Machine-learning estimates, not calculations

surrogate HSE06 run on wurtzite AlN, Cd–Cr defect pair (Cd_{Al}–Cr_{i}) finished: pairing energy (positive if bound) for Cd_{Al}′ + Cr_{i}^{•} -> (Cd_{Al}–Cr_{i})^{×} = 0.93 eV
ML-estimated HSE06 run on monoclinic ZrO2 in P21/c, No. 14, C–Mn defect pair (C_{Zr}–Mn_{i}) finished: pairing energy (positive if bound) for C_{Zr}′′ + Mn_{i}′ -> (C_{Zr}–Mn_{i})′′′ = 2.56 eV
ML-estimated HSE06 run on ZB InP, Ga–Sb defect pair (Ga_{P}–Sb_{In}) finished: pairing energy (positive if bound) for neutral defects = 2.25 eV
ML-estimated HSE06 run on 4H-SiC in P63mc, No. 186, Sn–vacancy defect pair (Sn_{Si}–V_{C}) (remark: shallow levels aren't counted) finished: (−/2−) defect level above the top of the valence band = 2.82 eV
ML-HSE06 run on wurtzite GaN in P63mc, No. 186, C–K defect pair (C_{i}–K_{i}) finished: pairing energy (positive if bound) for C_{i}′ + K_{i}^{•} + e⁻ -> (C_{i}–K_{i})′ = 1.15 eV
ML-HSE06 run on diamond cubic Si in Fd-3m, interstitial Co next to interstitial Cu finished: pairing energy (positive if bound) for Co_{i}^{•} + Cu_{i}^{•} -> (Co_{i}–Cu_{i})^{••} = -0.18 eV
ML-predicted HSE06 run on monoclinic ordered Hf0.5Zr0.5O2 in Pc, No. 7, Si–O defect pair (Si_{Hf}–O_{i}), modeled as an ordered alloy (remark: shallow levels aren't counted) finished: (2+/+) defect level above the top of the valence band = 1.07 eV
ML-estimated HSE06 run on h-BN in P63/mmc, No. 194, P–H defect pair (P_{N}–H_{i}) finished: pairing energy (positive if bound) for EF = Ev + Eg/2 = 1.05 eV
ML-predicted HSE06 run on CuAu-I ordered InGaAs2 in P-4m2, Zn on Ga's site next to interstitial Ni, an ordered alloy (remark: shallow levels aren't counted) finished: (+/0) defect level below the bottom of the conduction band = 0.26 eV
ML-predicted HSE06 run on tetragonal HfSiO4 in I41/amd, No. 141, Nb–F defect pair (Nb_{Hf}–F_{i}) finished: pairing energy (positive if bound) for EF = Ev + Eg/2 = 0.63 eV
surrogate HSE06 run on La2O3 in P-3m1, Pd migration by the interstitial mechanism, hexagonal, charge +2 finished: migration barrier = 1.58 eV
surrogate HSE06 run on monoclinic Ga2O3, Zn–O defect pair (Zn_{Ga}–O_{i}) (remark: shallow levels aren't counted) finished: (−/3−) defect level above the top of the valence band = 3.7 eV
ML-estimated r2SCAN run on cubic Al in Fm-3m, No. 225, O–vacancy pair moving on the Al sublattice, fcc finished: migration barrier = 1.12 eV
estimated r2SCAN run on cubic scandium oxide Sc2O3 in Ia-3, No. 206, Cl–vacancy pair moving on the O sublattice, bixbyite, +1 charge state finished: migration barrier = 3 eV
ML-predicted HSE06 run on monoclinic HfO2 in P21/c, Ti on Hf's site next to interstitial Cr finished: pairing energy (positive if bound) for neutral defects = 0.95 eV
surrogate HSE06 run on fluorite CeO2, C–Mg defect pair (C_{Ce}–Mg_{Ce}) finished: pairing energy (positive if bound) for C_{Ce}^{•} + Mg_{Ce}^{•} -> (C_{Ce}–Mg_{Ce})^{••} = 1.19 eV
surrogate HSE06 run on rhombohedral LaAlO3 in R-3c, Fe on La's site next to P on La's site finished: pairing energy (positive if bound) for Fe_{La}^{••} + P_{La}^{••} -> (Fe_{La}–P_{La})^{••••} = 0.19 eV
estimated r2SCAN run on cubic C in Fd-3m, No. 227, Ag_{i} migration, diamond-cubic, -1 charge state finished: migration barrier = 5.07 eV
ML-predicted HSE06 run on 3C-GaP, Nb–Si defect pair (Nb_{Ga}–Si_{Ga}) (remark: shallow levels aren't counted) finished: (2+/+) defect level above the top of the valence band = 0.73 eV
ML-HSE06 run on monoclinic indium gallium zinc oxide InGaZnO4 in P2/m, No. 10, Nb–Zn defect pair (Nb_{In}–Zn_{In}), modeled as an ordered alloy finished: pairing energy (positive if bound) for p-type limit, EF = Ev = 0.07 eV
surrogate HSE06 run on beta-Si3N4 in P63/m, Re on Si's site next to a vacancy of Si finished: pairing energy (positive if bound) for Re_{Si}^{•} + V_{Si}′ -> (Re_{Si}–V_{Si})^{×} = 2.5 eV
estimated HSE06 run on bixbyite In2O3 in Ia-3, Mo on In's site next to Sc on In's site finished: pairing energy (positive if bound) for Mo_{In}^{•} + Sc_{In}^{×} -> (Mo_{In}–Sc_{In})^{•} = 0.05 eV
ML-predicted r2SCAN run on monoclinic aluminum oxide Al2O3 in C2/m, No. 12, As_{i} migration, θ-phase, +5 charge state finished: migration barrier = 2.18 eV
surrogate r2SCAN run on Ru in P63/mmc, Br migration by the vacancy mechanism, hcp, on Ru's site, paired with a vacancy of Ru finished: migration barrier = 1.97 eV